Estimated by a model fitted to DFT

tetragonal TeO2(101) covered by orthorhombic Ni2Ge(100); estimated r²SCAN+rVV10 (remark: this method failed a lab check: work of separation); work of separation: 0.82 J/m²
hexagonal WC(10-11) covered by hexagonal Ho(0001); estimated r²SCAN+rVV10; work of separation: 3.82 J/m²
P21/c Pd7Se2(10-1) on Pnma SrCO3(101); estimated r²SCAN+rVV10 (remark: this method failed a lab check: work of separation); work of separation: 0.84 J/m²
tetragonal BaS3(001) covered by cubic TaC(100); estimated r²SCAN+rVV10 (remark: this method failed a lab check: work of separation); work of separation: 0.85 J/m²
orthorhombic RuSb2(010) covered by cubic FeRh(110); estimated r²SCAN+rVV10 (remark: this method failed a lab check: work of separation); work of separation: 2.25 J/m²
hexagonal Co(10-11) covered by rock-salt PaN(100); estimated r²SCAN+rVV10; work of separation: 3.84 J/m²
P6/mmm YB2(11-20) on Pbam Ca2SnO4(101); estimated r²SCAN+rVV10 (remark: this method failed a lab check: work of separation); work of separation: 1.78 J/m²
cubic LaH2(111) covered by orthorhombic PdSi(101); estimated r²SCAN+rVV10; work of separation: 2.08 J/m²